Compound	Space group	System	Theory	Remark	Result
Sb (0001)/ZrNCl monolayer contact	-	-	ML-r²SCAN+rVV10	-	unrelaxed work of adhesion 0.20 J/m²
Ac$_{7}$S	No. 142	-	ML-r²SCAN	-	estimated band gap 0.00 eV
Ag$_{3}$AlGa$_{6}$	No. 164	-	ML-r²SCAN	-	ω$_{p}$ 7.37 eV
Pt5Ga3 on GaSb(001)	-	-	ML-r²SCAN	-	interface energy 0.32 J/m²
americium arsenate (AmAsO$_{4}$)	No. 141	-	ML-r²SCAN, quasi-harmonic to first order	-	mean linear thermal expansion coefficient at 300 K from r2SCAN 4.7 ppm/°C
rhodium metal (Rh)	-	single chromium impurity atom	ML-r²SCAN	-	enthalpy of solution from the pure element -0.57 eV
Pd (001)–CoSi$_{2}$ (111) (fluorite structure) interface	-	-	ML-r²SCAN+rVV10	this method failed a lab check	interfacial cleavage energy 4.32 J/m²
Sm (0001) (P6$_{3}$/mmc)/CaZn$_{2}$P$_{2}$ (0001) (P$\bar{3}$m1) contact	-	-	ML-r²SCAN+rVV10 with HSE06 band edges	this method failed a lab check; 4f levels left out	n-type Schottky barrier height 0.69 eV
Rh$_{3}$V	No. 221	-	ML-r²SCAN	without LO-TO splitting	highest optical phonon frequency at Γ 230 cm⁻¹
KLuO$_{8}$S$_{2}$	No. 148	(02$\bar{2}$1) face, from the bulk band edges	ML-HSE	-	E$_{vac}$ − E$_{VBM}$ 9.05 eV
YAu/Ga$_{2}$AsSb (110) interface	-	-	ML-r²SCAN with HSE06 band edges	this method failed a lab check	n-type Schottky barrier height 0.00 eV
Hf15In3Ga2C5	C2/m	-	ML-r²SCAN	-	heat of formation -0.64 eV per atom
τ-boride AlB$_{14}$Ni$_{20}$	-	paired B-on-Ni and Ni-on-B antisites, charge: 0	ML-r²SCAN	-	formation energy of a close antisite pair 2.03 eV
glassy Ge–Si–S (13 at.% Ge, 6 at.% Si and 81 at.% S)	-	-	ML-r²SCAN with HSE06's shift	a learned potential made the glass; this method failed a lab check	estimated Tauc band gap 2.44 eV
hafnium(IV) nitride (Hf$_{3}$N$_{4}$)	No. 220	Ta-on-Hf substitution	ML-HSE	further charges may be stable	ε(0/−) − E$_{v}$ 2.19 eV
LiI (100) (Fm$\bar{3}$m) covered by GaSe (0001) (P$\bar{6}$m2)	-	-	ML-r²SCAN+rVV10 with HSE06 band edges	-	band offset VBM(GaSe) − VBM(LiI) 0.76 eV